Estimated by a model fitted to DFT

- wurtzite GaN, P_Ga–V_Ga complex in charge state -3: estimated HSE06 hopping barrier for long-range diffusion 3.14 eV
- m-HfO2, nearest-neighbour configuration of a single Hf vacancy and substitutional In on the Hf site: ML-estimated HSE06 (remark: shallow levels aren't counted) E_C − ε(+1/0) 5.03 eV